Estimates for ideal, clean interfaces

With estimated r²SCAN+rVV10, we obtain for P-31c Ti3O(10-10) on P-31m Ta2N(0001) a work of interfacial separation of 4.47 J/m2.
Calculations on a film of ZrTe₂(0001) [P3̄m1] on Ta₂Si(101) [I4/mcm] with estimated r²SCAN+rVV10 yield a work of interfacial separation of 1.31 J/m2.
Calculations on a film of NbN(100) [Fm3̄m] on ScGe(010) [Cmcm] with estimated r²SCAN+rVV10 yield a work of interfacial separation of 1.71 J/m2.
Calculations on Fm-3m Al(100) on Fm-3m Ni(110) with estimated r²SCAN+rVV10 yield a work of interfacial separation of 4.66 J/m2.
Calculations on a film of Sr₂Nb₂O₇(010) [Cmc2₁] on LaRhO₃(001) [Pnma] with estimated r²SCAN+rVV10 yield a work of interfacial separation of 1.19 J/m2.
Calculations on a film of NiAl(110) [Pm3̄m] on ZrGe(001) [Pnma] with estimated r²SCAN+rVV10 yield a work of interfacial separation of 2.25 J/m2.
Calculations on P6/mmm FeSn(20-21) on P63/mmc Zn(0001) with estimated r²SCAN+rVV10 yield a work of interfacial separation of 1.5 J/m2.
With estimated r²SCAN+rVV10, we obtain for a film of PaN(100) [Fm3̄m] on Si(100) [Fd3̄m] (remark: this method failed a lab check: work of separation) a work of interfacial separation of 1.99 J/m2.
Calculations on P-6m2 MoC(10-10) on Cmmm Nb5B6(010) with estimated r²SCAN+rVV10 yield a work of interfacial separation of 5.42 J/m2.
Calculations on a film of NbP(001) [I4₁md] on Ba₃As₁₄(010) [P2₁/c] with estimated r²SCAN+rVV10 (remark: this method failed a lab check: work of separation) yield a work of interfacial separation of 2.15 J/m2.
With estimated r²SCAN+rVV10, we obtain for a film of CaMg₂Sb₂(0001) [P3̄m1] on PbTiO₃(100) [P4mm] a work of interfacial separation of 1.34 J/m2.
With estimated r²SCAN+rVV10, we obtain for a film of SmRh(100) [Pm3̄m] on Y₄C₅(100) [Pbam] a work of interfacial separation of 2.66 J/m2.
With estimated r²SCAN+rVV10, we obtain for a film of NdMg₂(111) [Fd3̄m] on ScRh₃(111) [Pm3̄m] a work of interfacial separation of 3.13 J/m2.
With estimated r²SCAN+rVV10, we obtain for P63mc CdBr2(0001) [4H polytype] on Immm CsS(101) a work of interfacial separation of 0.19 J/m2.
Calculations on a film of Nb₂AlC(0001) [P6₃/mmc] on ZnGeN₂(100) [Pna2₁] with estimated r²SCAN+rVV10 (remark: this method failed a lab check: work of separation) yield a work of interfacial separation of 4.03 J/m2.
Calculations on a film of RuAl(110) [Pm3̄m] on HoTl(100) [Pm3̄m] with estimated r²SCAN+rVV10 yield a work of interfacial separation of 3.34 J/m2.
With estimated r²SCAN+rVV10, we obtain for a film of Ag(110) [Fm3̄m] on V₃Si(110) [Pm3̄n] a work of interfacial separation of 3 J/m2.
Calculations on a film of LiTl(110) [Pm3̄m] on WN(101̄0) [P6̄m2] with estimated r²SCAN+rVV10 yield a work of interfacial separation of 1.32 J/m2.
With estimated r²SCAN+rVV10, we obtain for P6/mmm TaB2(10-12) on I4/mmm Y2BiO2(103) a work of interfacial separation of 1.95 J/m2.
Calculations on a film of VN(100) [Fm3̄m] on Pd₇Se₄(100) [P2₁2₁2] with estimated r²SCAN+rVV10 yield a work of interfacial separation of 1.6 J/m2.
With estimated r²SCAN+rVV10, we obtain for a film of HoNiSb(110) [F4̄3m] on AgAlTe₂(101) [I4̄2d] a work of interfacial separation of 1.09 J/m2.
With estimated r²SCAN+rVV10, we obtain for Ce(001) on N-ended Ti3AlN(001) (antiperovskite structure) (remark: this method has passed no lab check, and failed one on pairs that react) a work of separation (WoS) of 2.32 J/m2.
With estimated r²SCAN+rVV10, we obtain for a film of HfMo₂(110) [Fd3̄m] on PdCu₃(110) [Pm3̄m] a work of interfacial separation of 4.6 J/m2.
Calculations on P4/mmm BaNb4O6(001) on Im-3m Li(110) with estimated r²SCAN+rVV10 yield a work of interfacial separation of 1.78 J/m2.